According to ML-r2SCAN+rVV10, Ba7Sr14Bi6Au3O6 (#107) has an incompressibility of 40.6 GPa.

At the ML-HSE06 level, Nb on Zr's site in Zr2WO4(PO4)2 (Pbcn) (remark: further charges may be stable) shows a donor level (+1/0) above Ev of 3.63 eV.

At the ML-r2SCAN+rVV10 level, Cu3Au(111) on KTaO3(110) (cubic perovskite structure) (remark: this method failed a lab check) shows an interfacial cleavage energy of 0.75 J/m^2.

At the ML-r2SCAN level, Cd in contact with amorphous HfO2 (remark: a learned potential made the glass; this method failed a lab check) shows an eWF of 3.83 eV.